Sb incorporated on the Se sublattice in NaLaSe2 (I41/amd) was studied in ML-r2SCAN+rVV10, against HSE06's band edges, where its defect's deepest level, from the nearer band edge equals 1.27 eV.

Cl in an interstitial position in Ga4Al5Sb9 (C2) was studied in ML-r2SCAN+rVV10, against HSE06's band edges, where its defect's deepest level, from the nearer band edge equals 0.408 eV.

Within ML-r2SCAN+rVV10, against HSE06's band edges, H in an interstitial position in In7AlAs8 (F-43m) is found to have a defect's deepest level, from the nearer band edge of 0.139 eV.

P incorporated on the O sublattice in Ca15GeSe6O10 (Im-3m) was studied in ML-r2SCAN+rVV10, against HSE06's band edges, where its defect's deepest level, from the nearer band edge equals 1.16 eV.

Within ML-r2SCAN+rVV10, against HSE06's band edges, F incorporated on the O sublattice in iron(III) oxide (Fd-3m) is found to have a defect's deepest level, from the nearer band edge of 0.60 eV.

Be incorporated on the B sublattice in boron carbide (Cm) was studied in ML-r2SCAN, against HSE06's band edges, where its defect's deepest level, from the nearer band edge equals 0.92 eV.

Cd in an interstitial position in ScGa7N8 (Cm) was studied in ML-r2SCAN, against HSE06's band edges, where its defect's deepest level, from the nearer band edge equals 0.76 eV.

Within ML-r2SCAN+rVV10, against HSE06's band edges, H in an interstitial position in germanium dibromide (Pnma) is found to have a defect's deepest level, from the nearer band edge of 1.43 eV.

Within ML-r2SCAN, against HSE06's band edges, Sb on Sc's site in Sc4IrRh3S12 (Cm) is found to have a defect's deepest level, from the nearer band edge of 0.492 eV.

Within ML-r2SCAN+rVV10, against HSE06's band edges, B incorporated on the Si sublattice in Ba3SiS5 (Pnma) is found to have a defect's deepest level, from the nearer band edge of 0.91 eV.

Lu incorporated on the Ge sublattice in Ag2CdGeSe3S (Cm) was studied in ML-r2SCAN+rVV10, against HSE06's band edges, where its defect's deepest level, from the nearer band edge equals 0.257 eV.

H in an interstitial position in Ba3Al2Sb4 (C2/c) was studied in ML-r2SCAN+rVV10, against HSE06's band edges, where its defect's deepest level, from the nearer band edge equals 0.389 eV.